README: all listed values are machine-learned estimates of what the stated method would give and should not be cited as calculations or measurements. Some random noise has been added.

For reference, the estimated r2SCAN interfacial segregation energy (energy at the preferred interface site, taking the semiconductor interior as zero) for the amorphous Ta0.6Si0.4O2.3/Si(001) interface with a substitutional Sb atom (remark: an idealized interface; a learned potential made the glass) is -0.6 eV.
The segregation energy per dopant atom that estimated r2SCAN assigns to Sn on a host lattice site at an interface site in the Sc/SiGe(001) stack (remark: an idealized interface) is -0.5 eV.
Evaluating the impurity-modified work of separation for Mo(110)/ZrO2(001) (tetragonal zirconia structure) with an amount of Cl equivalent to 0.62 ML between film and substrate (remark: not checked against measurements) with estimated r2SCAN gives 0.23 J/m².
We consider a single Al vacancy in the first coordination shell of an extra Zn atom between lattice sites in LaAlO3 (R-3c), for which the estimated HSE06 defect-pair binding energy (all species neutral, positive for attraction) is 10.04 eV.
